{"formula": "WOs2Sc", "sg": "Cmcm", "xc": "ML-DFT-r2SCAN", "electronic DOS g(E_F) [per eV per atom]": 0.567}
{"formula": "La9Mg2ZnCoIr", "sg": "R3m", "xc": "ML-DFT-r2SCAN", "electronic DOS g(E_F) [per eV per atom]": 1.10}
{"formula": "Pd3Sb2Se2", "sg": "I213", "xc": "ML-r²SCAN+rVV10", "electronic DOS g(E_F) [per eV per atom]": 0.305}
{"formula": "TiRu2Te", "sg": "Fm-3m", "xc": "ML-DFT-r2SCAN", "electronic DOS g(E_F) [per eV per atom]": 0.525}
{"formula": "LaSc2NiRh2Sn3", "sg": "Amm2", "xc": "ML-DFT-r2SCAN", "electronic DOS g(E_F) [per eV per atom]": 0.463}
{"formula": "Sr6Y5ZrO16", "sg": "P-3", "xc": "ML-DFT-r2SCAN", "electronic DOS g(E_F) [per eV per atom]": 0.384}
{"formula": "Ta3MnGa13Co6", "sg": "Im-3", "xc": "ML-DFT-r2SCAN", "electronic DOS g(E_F) [per eV per atom]": 0.369}
{"formula": "SrW5Al", "sg": "I4/mmm", "xc": "ML-DFT-r2SCAN", "electronic DOS g(E_F) [per eV per atom]": 0.586}
{"formula": "Dy2TiInB", "sg": "P4/mmm", "xc": "ML-DFT-r2SCAN", "electronic DOS g(E_F) [per eV per atom]": 0.257}
{"formula": "Sr3LaAl5Ga15", "sg": "P4_2/mcm", "xc": "ML-r²SCAN+rVV10", "electronic DOS g(E_F) [per eV per atom]": 0.298}
{"formula": "La2Ru3Au", "sg": "R-3m", "xc": "ML-DFT-r2SCAN", "electronic DOS g(E_F) [per eV per atom]": 0.75}
{"formula": "Mg9Ga9Fe2Sb2", "sg": "P3", "xc": "ML-DFT-r2SCAN", "electronic DOS g(E_F) [per eV per atom]": 0.316}